Q: What does ML-r2SCAN+rVV10 with HSE06 band edges give for the monolayer MoTe2/Nb(100) interface (remark: this method failed a lab check)?
A: The Schottky barrier to the conduction band is 0.66 eV.

Task: estimate the ML-r2SCAN result for the VScO4 (010) surface in Cmc21.
Answer: surface energy 0.46 J/m^2

Task: estimate the ML-r2SCAN+rVV10 result for amorphous Co39In25Si19Ge17 oxide (remark: a learned potential made the glass).
Answer: density 4.96 g/cm^3

Task: estimate the ML-r2SCAN result for neutral V_{Y} in In7NbY6 in R-3m (Y-rich conditions).
Answer: formation energy E_f 1.32 eV

Task: estimate the ML model of the study of adsorption in HSE06+D4 (starting from r2SCAN's structures) result for the AgLa (110) surface in Pm-3m.
Answer: ΔE_N* (HSE06+D4) -1.98 eV

Task: estimate the ML-r2SCAN+rVV10 result for Im-3m Na(110) on Fd-3m ZnGa2O4(110), fit 3 (remark: this method failed a lab check).
Answer: work of separation 1.52 J/m^2

Task: estimate the ML-r2SCAN+rVV10 result for a film of tetragonal HfO2(001) on ZrAl3(101) (remark: this method failed a lab check).
Answer: work of separation 1.73 J/m^2

Task: estimate the ML-r2SCAN result for Au16PdZnMn4 in Pc.
Answer: formation energy -0.18 eV/atom

Q: What does ML-r2SCAN and HSE06 give for BiLaO3 in Cm?
A: The electronic dielectric constant is 4.07.

Task: estimate the ML-r2SCAN result for GaAs(110) covered by YGa.
Answer: specific interface energy γ_i -0.59 J/m^2

Q: What does ML-r2SCAN, quasi-harmonic to first order give for EuFe2 in I4/mmm?
A: The α_V/3 at 300 K (r2SCAN) is 14.7 ppm/°C.

Task: estimate the ML-r2SCAN+rVV10 with HSE06 band edges result for P42/nmc HfO2(101) on Fm-3m NaI(110), fit 2.
Answer: valence band offset (film relative to the substrate) -1.82 eV